# Learned estimates of DFT results for possibly hypothetical materials (not simulated directly)

When the Ni (001)/ilmenite-type ZnTiO<sub>3</sub> (0001) interface is calculated with ML-r2SCAN+rVV10 with HSE06 band edges, the electron Schottky barrier is 1.80 eV.
When the Au (111)/rock salt-type NaF (110) interface is calculated with ML-r2SCAN+rVV10 with HSE06 band edges, the electron Schottky barrier is 4.63 eV.